| crystal | symmetry | functional | remark | top zone-centre optical mode [1/cm] |
|---|---|---|---|---|
| hexagonal Bi$_{2}$Mn$_{2}$Ca$_{2}$O | P6$_{3}$/mmc | ML-r2SCAN+rVV10 | without LO-TO splitting | 609 |
| cubic Mg$_{15}$BaC$_{8}$ | F$\bar{4}$3m | ML-r2SCAN | without LO-TO splitting | 599 |
| švenekite (calcium dihydrogen arsenate) | - | ML-r2SCAN | without LO-TO splitting | 3413 |
| triclinic C$_{13}$H$_{14}$N$_{2}$O$_{5}$S | P$\bar{1}$ | ML-r2SCAN+rVV10 | without LO-TO splitting | 3286 |